Estimates, from a fitted model

Each compound, then its ML-estimated lattice constant c [Å]
hexagonal Hg0.8871Ni0.1129S (P6_3mc, #186): 8.07
trigonal As3KMnS6 (P31c, #159): 11.53
tetragonal AgKSe2Zn (I4/mmm, #139): 14.13
hexagonal CFeSn (P6_3mc, #186): 6.51
K3Sm2Cl9 (P63/m): 8.29
La2Mn2S2O3 (I4/mmm): 18.08
trigonal As3CsO12Se2 (P-3m1, #164): 11.41
tetragonal Br4Na2Pd (P4/ncc, #130): 4.957
rhombohedral As8Mo6Y (R-3, #148): 8.31
tetragonal CsLi5Se3 (P4_2/mnm, #136): 7.80
tetragonal CaCu8Ge4 (I4/m, #87): 6.47
hexagonal Co0.99Pt0.01Sn (P6/mmm, #191): 4.491
rhombohedral O8Pt3Zn2 (R-3m, #166): 13.10
tetragonal CCr3P (I4/mcm, #140): 6.11
tetragonal CaFe2I2O2 (I4/mmm, #139): 13.56
KAgS (P4/nmm): 6.88